Estimated by a model fitted to DFT

Task: estimate the ML-predicted HSE result for Cu at the Hf position complexed with In at the Hf position (Cu_Hf–In_Hf) in m-HfO2.
Answer: E_b for Cu_Hf[0] + In_Hf[-1] ⇌ (Cu_Hf–In_Hf)[-1] (positive if bound) 0.64 eV

Task: estimate the surrogate HSE result for Va_Zr-mediated Zn_Zr diffusion in tetragonal ZrO2 [P4_2/nmc] (q = -6).
Answer: migration barrier 2.43 eV

Q: What does ML-estimated HSE give for P at the C position complexed with a vacant C site (P_C–Va_C) in 4H-SiC [P6_3mc]?
A: The E_b for neutral pair from neutral constituents (positive if bound) is 1.81 eV.

Q: What does estimated HSE give for a Sb substitutional complexed with a Se substitutional (Sb_Si–Se_Si) in Si-I?
A: The E_b for Sb_Si[+1] + Se_Si[0] + e⁻ ⇌ (Sb_Si–Se_Si)[0] (positive if bound) is 0.78 eV.